Predictions of a model fitted to DFT:

Calculations on RbV<sub>2</sub>O<sub>4</sub>(IO<sub>3</sub>)<sub>3</sub> (Ima2) with ML-r2SCAN shifted to the HSE06 gap yield a direct absorption onset at α = 10 μm⁻¹ of 3.21 eV.
Calculations on melt-quenched amorphous silicon calcium boron oxynitride (Si<sub>0.77</sub>Ca<sub>0.13</sub>B<sub>0.1</sub>O<sub>1.007</sub>N<sub>0.542</sub>) with ML-r2SCAN+rVV10 (remark: a learned potential made the glass) yield a mean coordination of the cations of 4.13.